Predictions of a model fitted to DFT for materials that may not exist (not first-principles results):

With ML-r2SCAN, we obtain for Co7Fe7Sc6Mg6 [P-3m1, no. 164] a free-carrier plasma frequency of 2.6 eV.
Calculations on amorphous AlTiLaOx (Al:Ti:La = 82:12:6) with ML-HSE06 (remark: a learned potential made the glass) yield an estimated E_gap (incl. tail states) of 4.6 eV.
With ML-r2SCAN, we obtain for TaBi2O5F [Pca2_1, no. 29] a ΔEf of -2.3 eV atom⁻¹.
With ML-r²SCAN+U+rVV10, we obtain for the (100) MoWNa2O6 surface [I222, no. 23] a surface energy of 1.3 J/m2.
With ML-r2SCAN, we obtain for CuRh3Ca2 [R-3m, no. 166] a bulk resistivity at room temperature of 29 uOhm cm.
With ML-r2SCAN, we obtain for the (114) surface of CrFeNi2 [I-4m2] a vacuum work function of 4.7 eV.
Calculations on SnScPuLaNaSe [P-1, no. 2] with ML-r²SCAN+rVV10 yield a bulk modulus B of 48 GPa.
With ML-r²SCAN+rVV10, we obtain for B2O2S [P21/m] a bulk modulus B of 30 GPa.
With ML-r2SCAN, we obtain for Ir2Ca2P [C2/c, no. 15] an estimated energy gap of 0.0 eV.
Calculations on crystalline PtTa on amorphous HfSiO4 with ML-r2SCAN (remark: a learned potential made the glass) yield a work of separation W_sep without relaxation of 2.3 J/m2.
With ML-r²SCAN, quasi-harmonic to first order, we obtain for CaIn6 [P4/nbm] a mean linear thermal expansion coefficient at room temperature from r2SCAN of 20 ppm/K.
With ML-r2SCAN, we obtain for the (10-10) BPO4 surface [P3_121, no. 152] a surface energy of 0.9 J/m2.
With ML-r2SCAN, we obtain for RhAuBaO6 [P312, no. 149] (remark: without LO-TO splitting) a highest optical phonon frequency at Γ of 660 cm^-1.
With ML-r²SCAN+rVV10, we obtain for amorphous Ge–Sb–Te–Se (34 at.% Ge, 15 at.% Sb, 23 at.% Te and 28 at.% Se) (remark: a learned potential made the glass) a mass per unit volume of 5.3 g/cm^3.
Calculations on a film of ZrGeO4(001) on YF3(101) with ML-r²SCAN+rVV10 (remark: this method failed a lab check) yield a work of separation W_sep of 1.0 J/m2.
Calculations on amorphous Si-Y-Al-O-N (cation ratio Si:Y:Al = 64:28:8, N/(N+O) = 0.49) with ML-r2SCAN (remark: a learned potential made the glass) yield a static relative permittivity of 11.
Calculations on amorphous Ge20Ga29Sn23Se28 with ML-r²SCAN with HSE06's shift (remark: a learned potential made the glass; this method failed a lab check) yield an estimated Tauc band gap of 0.5 eV.
Calculations on the (101) RuCoSrAs2 surface [I-4m2, no. 119] with ML-r2SCAN yield a vacuum work function of 4.3 eV.
Calculations on MoLiP2O7 [P2_1, no. 4] with ML-r²SCAN+U yield a ΔEf of -2.4 eV atom⁻¹.
With ML-r2SCAN, we obtain for the (0001) Hf2FrTe3 surface [P-6m2, no. 187] a vacuum work function of 1.8 eV.
Calculations on the In0.125Ga0.875As0.6875P0.3125–AlxGa1−xAs (x = 0.375) heterointerface on a (001) GaAs substrate with ML-HSE06+SOC (remark: this method failed a lab check) yield an electron barrier from the first layer into the second layer of 0.3 eV.
With ML-r²SCAN with HSE06 band edges, we obtain for α-Ga2O3(11-20) contacted by ScNiGa2 (remark: this method failed a lab check) an electron Schottky barrier of 0.4 eV.
With ML-r²SCAN+D3, we obtain for amorphous Ge–As–Te–Se (7 at.% Ge, 44 at.% As, 19 at.% Te and 30 at.% Se) (remark: a learned potential made the glass) a formation energy of 0.0 eV atom⁻¹.
With ML-r²SCAN+rVV10, we obtain for amorphous WSnSiOx (W:Sn:Si = 47:38:15) (remark: a learned potential made the glass) a mass per unit volume of 5.5 g/cm^3.